Surrogate-model predictions

Within ML-predicted r2SCAN+rVV10, the rhombohedral NiS(112̄0)/orthorhombic CaH₂(001) interface (remark: this method failed a lab check: work of separation) is found to have a work of separation of 0.98 J/m². Within ML-predicted r2SCAN+rVV10, Cmcm ZrTe5(010) on P-3m1 La2O2S(0001) (remark: this method failed a lab check: work of separation) is found to have a work of separation of 0.31 J/m². Within ML-predicted r2SCAN+rVV10, the hexagonal TlInS₂(0001)/cubic Si(100) interface is found to have a work of separation of 0.81 J/m². the rhombohedral NiCl₂(0001)/trigonal SrMg₂N₂(0001) interface was studied in ML-predicted r2SCAN+rVV10, where its work of separation equals 0.47 J/m². Pm-3m LuMg(111) on P63/mmc Tc(10-10) was studied in ML-predicted r2SCAN+rVV10, where its work of separation equals 3.98 J/m². R-3m MoB2(10-14) on Fddd Ag2SO4(011) was studied in ML-predicted r2SCAN+rVV10 (remark: this method failed a lab check: work of separation), where its work of separation equals 1.54 J/m². Within ML-predicted r2SCAN+rVV10, the orthorhombic InS(101)/cubic ZnGa₂O₄(111) interface is found to have a work of separation of 2.11 J/m². a film of Ga(010) on SrF₂(110) was studied in ML-predicted r2SCAN+rVV10 (remark: this method failed a lab check: a work of adhesion's change between two substrates), where its work of separation equals 0.42 J/m². the tetragonal TiGa₃(101)/trigonal Pr₂O₂S(0001) interface was studied in ML-predicted r2SCAN+rVV10 (remark: this method failed a lab check: work of separation), where its work of separation equals 1.29 J/m². Fm-3m Ni(100) on P-3m1 HfSe2(0001) was studied in ML-predicted r2SCAN+rVV10 (remark: this method failed a lab check: work of separation), where its work of separation equals 1.37 J/m². Within ML-predicted r2SCAN+rVV10, the hexagonal NbSe₂(0001)/orthorhombic RbO(011) interface (remark: this method failed a lab check: work of separation) is found to have a work of separation of 0.48 J/m². the cubic Ca(111)/trigonal Co₂AlSi₂(0001) interface was studied in ML-predicted r2SCAN+rVV10, where its work of separation equals 2.99 J/m². Within ML-predicted r2SCAN+rVV10, the orthorhombic ScAlN₂(110) [wurtzite (10-10)]/tetragonal CaWO₄(112) interface is found to have a work of separation of 1.23 J/m². Within ML-predicted r2SCAN+rVV10, the rhombohedral MoB₂(011̄2)/monoclinic NbSb₂(201̄) interface is found to have a work of separation of 2.14 J/m². the cubic CeO₂(111)/trigonal Li₂ZrF₆(101̄1) interface was studied in ML-predicted r2SCAN+rVV10, where its work of separation equals 0.73 J/m². Within ML-predicted r2SCAN+rVV10, the trigonal PtSe₂(0001)/cubic CdTe(110) interface (remark: this method failed a lab check: work of separation) is found to have a work of separation of 0.26 J/m². Within ML-predicted r2SCAN+rVV10, the trigonal PbSb₂O₆(112̄0)/hexagonal MoS₂(0001) interface is found to have a work of separation of 0.31 J/m². the cubic Ac(111)/monoclinic Ta₆S(101̄) interface was studied in ML-predicted r2SCAN+rVV10, where its work of separation equals 2.46 J/m². Within ML-predicted r2SCAN+rVV10, the rhombohedral Sb(0001)/tetragonal NbRu(110) interface is found to have a work of separation of 2.15 J/m². the cubic LaB₆(111)/tetragonal CuInSe₂(103) interface was studied in ML-predicted r2SCAN+rVV10 (remark: this method failed a lab check: work of separation), where its work of separation equals 0.98 J/m². Within ML-predicted r2SCAN+rVV10, a film of Ce(111) on MgF₂(101) (remark: this method failed a lab check: a work of adhesion's change between two substrates) is found to have a work of separation of 0.84 J/m². Within ML-predicted r2SCAN+rVV10, a film of Mg(0001) on MgTiO₃(0001) (remark: this method failed a lab check: a work of adhesion's change between two substrates) is found to have a work of separation of 0.66 J/m². the rhombohedral MgTiO₃(011̄2)/tetragonal AgInSe₂(101) interface was studied in ML-predicted r2SCAN+rVV10, where its work of separation equals 0.61 J/m². Within ML-predicted r2SCAN+rVV10, a film of Cr(110) on CoSi₂(110) (remark: this method has passed no lab check, and failed one on pairs that react) is found to have a work of separation of 4.07 J/m².